Machine-learning estimates, not calculations

## bixbyite In2O3 (Ia-3), complex of Cu substituting for In and a Ni_i interstitial
ML-predicted HSE06 results
charge-neutral pair binding energy: 4.22 eV

## 2H-WS2 (P63/mmc), nearest-neighbor pair of Re on the W site and a Mo atom occupying a W site
ML-HSE06 results
binding energy in the neutral charge state: -0.12 eV

## quartz-type GeO2, Mg atom occupying a Ge site next to Si in place of one Ge atom
ML-predicted HSE06 results
charge-neutral pair binding energy: 0.46 eV

## GaSb, +2 state of the Ti interstitial, zinc-blende
estimated r2SCAN results
energy barrier for diffusion (excluding formation): 1.22 eV